At the ML-r2SCAN meta-GGA level, the neutral V_Sc defect in BaAgScF6 (#163) (in the scandium-rich limit) shows an E_form of 13.2 eV.

At the ML-DD-RSH-CAM level, interstitial H in SrCu2O2 (I41/amd) (remark: further charges may be stable) shows a (+/0) donor level above the valence band of 2.4 eV.

At the ML-r²SCAN+rVV10 level, glassy ZrO<sub>2</sub>-WO<sub>3</sub>-BaO-HfO<sub>2</sub> (molar ratio 80:8:6:6) (remark: a learned potential made the glass) shows a modulus of elasticity of 118 GPa.

At the ML-r²SCAN+rVV10 level, bilayer LiClO2 (remark: this method failed a lab check) shows an interfacial work of separation of 0.29 J m-2.

According to ML-r²SCAN+rVV10 with HSE06 band edges, the NiSb2 (010)/GdNbO4 (010) interface (remark: this method failed a lab check; 4f levels left out) has an n-type Schottky barrier of 1.5 eV.

According to ML-r²SCAN+rVV10 with HSE06 band edges, Sn on In's site in In2SnSe (I-42d) (in the growth that favours it most) (remark: further charges may be stable) has an E_form (E_F at midgap) of 0.2 eV.

At the ML-DFT-LDA level, the (10-10) surface of Tm8Cr9Te2Os2Ru4 (P-6m2) shows a surface formation energy of 1.7 J m-2.

According to ML-r2SCAN meta-GGA, CsLaNb2O7 (#26) has a predicted energy band gap of 2.8 eV.

At the ML-r²SCAN with hybrid band edges level, a-Ti0.8P0.2O2.1 on top of 4H-SiC (remark: a learned potential made the glass; this method failed a lab check) shows a conduction band offset of the insulator with respect to the semiconductor of 0.1 eV.

At the ML-r²SCAN+rVV10 level, a-Ge12P12Se76 (remark: a learned potential made the glass) shows a modulus of elasticity of 14 GPa.

According to ML-r2SCAN meta-GGA, MnPd3O8 (R-3m) has an electron effective mass m* of 1.4 m_e.

According to ML-r²SCAN+rVV10, C12Rb8ClCuN2 (#2) has a hole mass of 5 m_e.

According to ML-HSE06 hybrid DFT, TiWO4 (#109) has a heat of formation of -2.5 eV/atom.

According to ML-r2SCAN meta-GGA, Ta4PCN2 (R-3m) has a K_0 of 292 GPa.

At the ML-r²SCAN+rVV10 with HSE06 band edges level, Fm-3m TiN(100) on P-4m2 InGaSb2(100) [zincblende (110)] (remark: this method failed a lab check) shows an n-type Schottky barrier of 0.1 eV.

According to ML-r2SCAN meta-GGA, Ho and Sb on each other's sites in HoSbS (P213) (charge: 0) has an energy cost of swapping two nearby atoms of 3.7 eV.